Neural-network predictions for real and hypothetical materials.

Formula, Space group, System, Method, Result
(100)-oriented TaCuSi2 surface, P4/nmm, -, ML-RPBE, DFT (RPBE) adsorption energy for H* -0.68 eV
(110)-oriented YIn2 surface, I4/mmm, -, ML-r2SCAN meta-GGA, r2SCAN-calculated hydrogen adsorption energy ΔE_H -0.28 eV
Zr3Zn2Ru2O2, P1, (121) surface, "ML-BEEF-vdW, on RPBE's structures", BEEF-vdW adsorption energy of OH -1.63 eV
Fe3Ir13, Im-3m, (111) surface, ML-RPBE, DFT (RPBE) adsorption energy for H* -0.42 eV
(110)-oriented SrIrGa3 surface, Cmcm, -, ML-r2SCAN meta-GGA, r2SCAN-calculated hydrogen adsorption energy ΔE_H -0.33 eV
(01-11)-oriented ZrSnW3N6 surface, P-3, -, ML-r2SCAN meta-GGA, r2SCAN-calculated fluorine adsorption energy ΔE_F -1.91 eV
(100)-oriented Cu2MoSe4 surface, I-42m, -, an ML model of the study of adsorption in HSE06 (starting from r2SCAN's structures), energy of hydrogen adsorption with the Heyd–Scuseria–Ernzerhof (HSE06) functional 0.61 eV
(112)-oriented BaPdPtTlCa surface, P4/nmm, -, "ML-BEEF-vdW, on RPBE's structures", energy of adsorption Ead of hydrogen at the BEEF-vdW level -0.42 eV